These calculated values have been blurred a little, so none is exact.

Going by approximate HSE06, the transition level ε(0/-) measured from the VBM for the Ca_Y–Al_Y pair in cubic Y2O3 should be 1.24 eV.
Property: transition level ε(2-/4-) measured from the VBM; system: the W_Hf–Ga_Hf pair in monoclinic HfZrO4 (Pc, alloy in an ordered configuration) (remark: some electrons of Ga_Hf–W_Hf(-4) may be the host's own; a level of Ga_Hf–W_Hf may be missing); approximate PBE0 value: 5.64 eV.
Checked the approximate HSE06 transition level ε(3+/2+) measured from the VBM for the N_i–C_Ga pair in hexagonal GaN and got about -0.07 eV.
For the transition level ε(2-/3-) measured from the VBM of the Mg_Si–Al_Si pair in β-Si3N4, approximate HSE06 yields 2.4 eV.
At the approximate HSE06 level, the transition level ε(0/3-) measured from the VBM for the Ge_Al–F_O pair in α-Al2O3 (remark: some electrons of F_O–Ge_Al(-3) may be the host's own) is about 7.22 eV.
Method: approximate r²SCAN; property: transition level ε(-/3-) measured from the VBM; structure: the Sr_Hf–Sc_Hf pair in monoclinic HfZrO4 (Pc, alloy in an ordered configuration); value: 0.60 eV.
For a system consisting of the Si_N–Si_N pair in β-Si3N4 (remark: Si_N–Si_N(-4) may not be converged; some electrons of Si_N–Si_N(-4) may be the host's own), the approximate HSE06 transition level ε(2-/4-) measured from the VBM is about 5.07 eV.
Within approximate r²SCAN, the transition level ε(-/2-) measured from the VBM for the Bi_Si–Au_Si pair in c-Si (remark: at or just beyond a band edge in HSE06) comes to about 1.23 eV.
The transition level ε(2+/+) measured from the VBM that approximate HSE06 assigns to Sn on Ga's site next to interstitial N in wurtzite GaN (P63mc) is 1.3 eV.
Going by approximate HSE06, the transition level ε(+/0) measured from the VBM for the Sc_Si–P_C pair in 4H-SiC (P63mc) should be 0.51 eV.
Modelling the Ca_Zr–Ca_Zr pair in m-ZrO2 (remark: the host may rearrange around Ca_Zr–Ca_Zr(0); the host may rearrange around Ca_Zr–Ca_Zr(-1)) with approximate r²SCAN, one finds that the transition level ε(0/-) measured from the VBM is -0.1 eV.
We report the approximate HSE06 transition level ε(0/-) measured from the VBM for the Hf_Si–Hf_Si pair in β-Si3N4 (P63/m) as about 4.09 eV.
Note that the approximate HSE06 transition level ε(0/-) measured from the VBM for the Zr_Al–Ti_Al pair in 2H-AlN is about 4.87 eV.
